Surrogate-model predictions

compound & system & theory & remark & result \\
\hline
monoclinic HfO$_{2}$ & complex formed by substitutional molybdenum on the hafnium site and substitutional fluorine on the oxygen site (Mo$_\text{Hf}$–F$_\text{O}$) & ML-hybrid DFT (HSE06) & shallow levels aren't counted & transition level above valence band (+2/+1) 2.96 eV \\
alpha-Al$_{2}$O$_{3}$ & complex formed by substitutional beryllium on the aluminum site and substitutional barium on the aluminum site (Be$_\text{Al}$–Ba$_\text{Al}$) & ML-estimated hybrid DFT (HSE06) & shallow levels aren't counted & transition level above valence band (0/-1) 1.79 eV \\
4H-CSi & complex formed by interstitial nitrogen and interstitial potassium (N$_\text{i}$–K$_\text{i}$) & ML-hybrid DFT (HSE06) & shallow levels aren't counted & transition level above valence band (+2/+1) 0.47 eV \\